K5BaI7 (Cmcm)
functional: ML-r2SCAN with spin–orbit coupling
spin splitting ΔEVB: 0.00 meV

La2 Mn1 O6 Ti1 (P2_1/c, no. 14)
functional: ML-r2SCAN+U shifted to the HSE06 gap
direct absorption onset at α = 1 μm⁻¹: 3.31 eV

Ag2 Ir1 O3 (Pmn2_1, no. 31)
functional: ML-r²SCAN
spontaneous magnetization: 0.007 T

Ni1 P1 Zr2 (P2_1/m, no. 11)
functional: ML-r²SCAN
absorptive part of the interband relative permittivity at 0.5 eV: 54